# Predictions of a model fitted to DFT for possibly hypothetical materials

## tetragonal HoAlPd7Rh3(102) [P-4m2, No. 115]
ML-r²SCAN results
work function Φ: 4.54 eV

## orthorhombic magnesium germanium nitride [Pna2_1, No. 33], at 300 K
ML-r²SCAN results
lattice thermal conductivity without isotope scattering: 71 W/mK

## AgMg(110) on TiO2(001) (brookite structure)
ML-r2SCAN+rVV10 results
remark: this method failed a lab check
interfacial work of separation: 1.39 J m⁻²

## orthorhombic Sr2MgBiSb [Cmc2_1, No. 36], O on the Bi site (O_{Bi}), in the growth that favours it most
ML-r2SCAN+rVV10 with HSE06 band edges results
remark: further charges may be stable
defect formation energy at mid-gap: 2.22 eV